# Properties predicted by machine learning for possibly hypothetical materials (not simulated directly)

## VTe2/1L-Bi2Te3
ML-r2SCAN+rVV10 with HSE06 band edges results
remark: this method failed a lab check
electron Schottky barrier: -0.2 eV

## HfO2(001) [P42/nmc] with an InGaO3(0001) [P63/mmc] overlayer
ML-r2SCAN+rVV10 with HSE06 band edges results
valence-band edge of InGaO3 above that of HfO2: 0.1 eV

## Cd4P3Rb [R-3m], fluorine substituting for rubidium, in the growth that favours it most
ML-r2SCAN+rVV10 with HSE06 band edges results
remark: further charges may be stable
defect formation enthalpy with the Fermi energy at midgap: 1.0 eV

## amorphous Sb25S58Te17
ML-r2SCAN+rVV10 results
remark: a learned potential made the glass
formation energy relative to the pure elements: -0.1 eV per atom

## amorphous Ge80Zn16Zr4 oxide
ML-r2SCAN+rVV10 results
remark: a learned potential made the glass
formation energy relative to the pure elements: -1.8 eV per atom

## AgGa2HO4 [Pmn21]
ML-HSE06, on the structure from r2SCAN results
optical dielectric constant: 3.9

## Hf3O16Si2Sn3 [P-42m], oxygen monovacancy, in the growth that favours it most
ML-r2SCAN with HSE06 band edges results
remark: further charges may be stable
defect formation enthalpy with the Fermi energy at midgap: 1.2 eV

## Au2GaMg5 [Pbam], (041) surface plane
ML-DFT (r2SCAN) results
work function φ: 3.9 eV

## AsBiP2Se6 [C2/m]
ML-rev-vdW-DF2 results
ΔHf: -0.1 eV per atom

## Au3Cd4In4 [P-6m2]
ML-r2SCAN+rVV10 results
estimated band-gap energy: 0.0 eV

## LaYO3/LaAl0.5Lu0.5O3 heterostructure (substrate: GdScO3(001))
an ML model of a dielectric-dependent hybrid with spin–orbit coupling results
remark: this method failed a lab check
valence-band edge of LaYO3 above that of LaAl0.5Lu0.5O3: -0.1 eV

## NbC(100) [Fm-3m]/InGaP2(112) [P-4m2] [zincblende (110)] junction
ML-r2SCAN+rVV10 results
remark: this method failed a lab check
W_sep: 1.0 J/m²

## ordered Ba0.5Sr0.5Te [P4/mmm], at 300 K
ML-r2SCAN+rVV10 results
isotopically pure κph: 7 W/m-K

## FeIn2MnO6 [R3]
ML-r2SCAN+U and HSE06 results
optical dielectric constant: 5.4

## aragonite-type neodymium orthoborate, (100) surface plane, from the bulk band edges
ML-hybrid DFT (HSE06) results
remark: 4f levels left out
VBM depth below vacuum: 7.3 eV

## Ba4Sb2O(001) [I4/mmm] with a TiO2(101) [I41/amd] overlayer
ML-r2SCAN+rVV10 with HSE06 band edges results
valence-band edge of TiO2 above that of Ba4Sb2O: -3.7 eV

## C18Co13Cr10 [I-43m]
ML-DFT (r2SCAN) results
remark: without LO-TO splitting
ω_max(Γ): 935 cm⁻¹

## Cu(001) in contact with rock salt-type LiF(001)
ML-r2SCAN+rVV10 with HSE06 band edges results
electron Schottky barrier: 6.2 eV

## Ge2N8SiTiZn4 [P-42m]
ML-DFT (r2SCAN) results
remark: without LO-TO splitting
ω_max(Γ): 831 cm⁻¹

## Ta5Mo11 [R3m]
ML-DFT (r2SCAN) results
estimated band-gap energy: 0.0 eV

## Al2Ba2Te5 [Cmc21]
ML-DFT (r2SCAN) results
effective mass of holes: 1.0 m₀

## Ba2F30Na5V5Zn3 [P-1]
ML-hybrid DFT (HSE06) results
optical dielectric constant: 2.3

## LaMg3(111) [Fm-3m] on a BeSe(100) [F-43m] substrate
ML-r2SCAN+rVV10 with HSE06 band edges results
remark: this method failed a lab check
electron Schottky barrier: 1.1 eV

## CaFeSi2 [Cmcm]
ML-DFT (r2SCAN) results
remark: without LO-TO splitting
ω_max(Γ): 411 cm⁻¹